Estimates for ideal, clean interfaces

ML-estimated r2SCAN+rVV10 gives P63/mmc Sr(10-11) on P63/mmc Os(10-11) an interfacial work of separation of 2.6 J m⁻².
ML-estimated r2SCAN+rVV10 gives Ti$_3$Al(0001) (P6$_3$/mmc)/CaSe(100) (Fm-3m) (remark: this method failed a lab check: work of separation) an interfacial work of separation of 1.2 J m⁻².